{"formula": "AgNbO3/LaScO3 heterojunction (substrate: LaScO3(001))", "xc": "an ML model of a dielectric-dependent hybrid + spin-orbit coupling", "remark": "this method failed a lab check", "valence band offset Ev(AgNbO3) − Ev(LaScO3) [eV]": 0.88}